Pm-3m NbIr3(100) on Cmce KO(111) | ML-r²SCAN+rVV10 | shortest distance across 3.08 Å
P4/nmm ThOSe(001) on P41212 MgAs4(101) | ML-r²SCAN+rVV10 | shortest distance across 2.53 Å
P42/mnm TiO2(110) on I-42d CuGaS2(110) | ML-r²SCAN+rVV10 | shortest distance across 1.92 Å
P-3m1 CaMg2As2(0001) on Fm-3m SnTe(100) | ML-r²SCAN+rVV10 | shortest distance across 2.83 Å
P63mc InN(11-20) on Pm-3m SrTiO3(100) | ML-r²SCAN+rVV10 | shortest distance across 1.95 Å
P63/mmc Ru(0001) on C2/c Y2GeO5(20-1), lattice match 3 | ML-r²SCAN+rVV10 | shortest distance across 2.06 Å
R-3 ZnTiO3(0001) on P41212 TeO2(101) | ML-r²SCAN+rVV10 | shortest distance across 2.01 Å
R-3m RbHoO2(0001) on P-43m Cu3VSe4(100) | ML-r²SCAN+rVV10 | shortest distance across 2.33 Å